## amorphous La92Si8 oxynitride with 25% N
ML-r2SCAN+rVV10 results
remark: a learned potential made the glass
density: 6.03 g/cm³